1. Cs2TeCl6(111)/hexagonal CdSe(11-20): ML-r²SCAN+rVV10 with HSE06 band edges band offset VBM(Cs2TeCl6) − VBM(CdSe) -1.25 eV
2. Sr2Sc2Se5 (C2): ML-r²SCANh (remark: without LO-TO splitting) highest Γ-point phonon frequency 281 1/cm
3. ErSi13 (P63/mmc): ML-DFT (r2SCAN) electron-phonon resistivity at 300 K 28.2 μΩ-cm
4. Hf3ZrNi4 (Imm2): ML-DFT (r2SCAN) electron-phonon resistivity at 300 K 45.7 μΩ-cm
5. K5Y2Sc3Te10 (I-42m): ML-DFT (r2SCAN) εs 14.5
6. ScAsSe (Pnma), (101) surface, from the bulk band edges: ML-r²SCAN+rVV10 ionization potential (IP) 4.43 eV
7. K5VO4 (Pmn21): ML-r²SCAN+U bulk modulus 28.4 GPa
8. a-(Ta2O5)0.323(Al2O3)0.252(HfO2)0.425: ML-DFT (r2SCAN) (remark: a learned potential made the glass) static relative permittivity 14.9
9. Ti3Mn/amorphous SiO2: ML-DFT (r2SCAN) (remark: a learned potential made the glass) unrelaxed work of adhesion 3.10 J m⁻²
10. C20H22CuN4O8 (P-1): ML-r²SCAN+rVV10 electron effective mass 19.6 m_0
11. Hf2RuPdBi2 (I-42d), Sn on Bi's site: ML-hybrid DFT (HSE06) (remark: further charges may be stable) acceptor ionization energy (−1/0) 0.01 eV
12. Cs5SnAs2P(101) surface (Pnma), from the bulk band edges: ML-r²SCAN+rVV10 ionization potential (IP) 2.05 eV